Estimates from a network trained on simulations for real and hypothetical materials (not first-principles results):

Th2Ir6Ca (space group Fm-3m) by ML-r2SCAN → incompressibility 188 GPa
MnK2Te2 (space group No. 72) by ML-r2SCAN → ε_elec from r2SCAN 4.27